Values estimated by a neural network:

When the GaSb–In₀.₅₆₂₅Ga₀.₄₃₇₅As₀.₅₆₂₅Sb₀.₄₃₇₅ heterointerface, (001) orientation, at the in-plane lattice constant of Al₀.₄₃₇₅Ga₀.₅₆₂₅Sb is calculated with ML-HSE06 + SOC (remark: this method failed a lab check), the CBO (In₀.₅₆₂₅Ga₀.₄₃₇₅As₀.₅₆₂₅Sb₀.₄₃₇₅ − GaSb) is -0.57 eV. When Si at infinite dilution in fcc In is calculated with ML-r²SCAN, the heat of solution ΔH_sol from the pure element is 1.23 eV. When the (010) face of Ca₃Na₃Pd₂ (space group Cmcm) is calculated with ML-r²SCAN, the surface energy is 0.31 J/m^2. When the InₓAl₁₋ₓP (x = 0.1875)–GaAs₁₋ₓSbₓ (x = 0.1875) heterointerface, (001) orientation, at the in-plane lattice constant of InAs is calculated with ML-HSE06 + SOC (remark: this method failed a lab check), the VBO (In₀.₁₈₇₅Al₀.₈₁₂₅P − GaAs₀.₈₁₂₅Sb₀.₁₈₇₅) is -0.77 eV. We ran an ML model of the study of a defect (r2SCAN, against HSE06's band edges) on a substitutional Ge impurity at the Ga site (Ge_{Ga}) in Al₇GaO₁₂ (space group R3̄) (remark: further charges may be stable) and found that its defect formation energy at mid-gap under the most favorable growth conditions is 0.57 eV. When the (100) face of SeTe (space group P2₁3) is calculated with ML-r²SCAN, the surface energy is 0.09 J/m^2. When KRb₃Tb₃Te₈Y (space group Cc) is calculated with ML-HSE06 (remark: 4f levels left out), the predicted band gap E_g is 2.01 eV. We ran ML-HSE06 + SOC on the Ge–Au₁₋ₓGeₓ (x = 0.59375) heterointerface, (001) orientation, at the in-plane lattice constant of Si₀.₂₅Ge₀.₇₅ (remark: this method failed a lab check) and found that its CBO (Au₀.₄₀₆₂₅Ge₀.₅₉₃₇₅ − Ge) is -0.22 eV. We ran ML-r²SCAN on AlGaN₂(101̄0) contacted by Ta₂Ni and found that its interface energy is 1.21 J/m^2. We ran ML-HSE06 on Br₈In₂NpPb (space group P2/m) and found that its predicted band gap E_g is 1.10 eV. We ran ML-r2SCAN+rVV10 on BaSb₂O₆(112̄0) [P3̄1m] covered by Nb₂O₅(100) [C2/c] (remark: this method failed a lab check) and found that its work of separation is 1.37 J/m^2. When amorphous Ge₄₀Se₂₇As₂₀Te₁₃ is calculated with ML-r2SCAN+D3 (remark: a learned potential made the glass), the formation energy per atom (ΔE_f) is -0.01 eV/atom.